Predictions of a model fitted to DFT for real and hypothetical materials.

Formula  Symmetry  Method  CBM effective mass [m₀]
KIn3S5  P2/m  ML-r²SCAN+rVV10  0.29
P10H13C5N3  P2/c  ML-r²SCAN+rVV10  2.64
Ba2Bi4SeI2O10  P1  ML-DFT (r2SCAN)  0.78
Cl2F4NaSb  P42/m  ML-DFT (r2SCAN)  0.97
F6NaTlY  P42nm  ML-DFT (r2SCAN)  2.63
AsCuRb2  Cmcm  ML-r²SCAN+rVV10  0.39
aeschynite-type CrDyO6W  -  ML-r²SCAN+U  2.32
Cs4HI2Br  P2/m  ML-r²SCAN+rVV10  0.67
C10H20Se2O2  P-1  ML-r²SCAN+rVV10  2.70
O12Zn2Zr5  P-1  ML-DFT (r2SCAN)  2.53
K2ZnSnBr6  R3  ML-r²SCAN+rVV10  0.66
H28C32IBr3N8  P-1  ML-r²SCAN+rVV10  9.4
AlF9GeTi  F23  ML-DFT (r2SCAN)  34
CrGdK3Se6Y  C2/m  ML-r²SCAN+rVV10  2.18
As3CsGe3  P-1  ML-r²SCAN+rVV10  0.47
thallium tin trichloride  R-3  ML-r²SCAN+rVV10  1.14
N8Na4PaU3  R-3m  ML-DFT (r2SCAN)  8.0
As2CuIn4LiSe4  I-4m2  ML-r²SCAN+rVV10  0.076
Cl6In2RbY  R3  ML-r²SCAN+rVV10  1.57
PtV2O7  P-1  ML-DFT (r2SCAN)  1.20
CoCsH6Pb  P3m1  ML-DFT (r2SCAN)  0.95
GeO6V2  C2/c  ML-DFT (r2SCAN)  3.4
As2Cd2Lu2Se6Tl3U  P1  ML-r²SCAN+rVV10  1.52
Br2Cu4O12PbW4  C2/c  ML-DFT (r2SCAN)  2.37
O3RaSn  Pm-3m  ML-HSE06 with spin-orbit coupling where it matters, over all directions  0.187
AsEuINaO7  P-1  ML-DFT (r2SCAN)  22.8
Hf11O48PtSn12  P2/m  ML-r²SCAN, without spin-orbit coupling, over all directions  1.00
BaCa3Ni4(SO4)8  C2  ML-r²SCAN+U  43
IrNb3O18Sn3Ta2  P42nm  ML-r²SCAN+U  1.86
Al24BiFe7O48  P63  ML-HSE06 with spin-orbit coupling where it matters, over all directions  19.4
Cl4CsNbO  C2  ML-r²SCAN+rVV10  3.3
AsKO8P2  P-3  ML-DFT (r2SCAN)  1.50